Estimated by a model fitted to DFT

{"compound": "film of tetragonal MnIr (112) on cubic Li2S (111)", "method": "ML-predicted r²SCAN+rVV10", "remark": "this method failed a lab check: work of separation", "ideal work of separation (W_sep) [J m⁻²]": 1.21}
{"compound": "film of bcc W (110) on orthorhombic Ag2BaSnS4 (010)", "method": "ML-predicted r²SCAN+rVV10", "remark": "this method failed a lab check: work of separation", "ideal work of separation (W_sep) [J m⁻²]": 2.36}
{"compound": "Rh(001) on PtSi(011) (MnP structure)", "method": "ML-predicted r²SCAN+rVV10", "remark": "this method has passed no lab check, and failed one on pairs that react", "separation work [J m⁻²]": 4.25}
{"compound": "film of tetragonal MoO2 (101) on hexagonal Cr2AlC (0001)", "method": "ML-predicted r²SCAN+rVV10", "ideal work of separation (W_sep) [J m⁻²]": 3.61}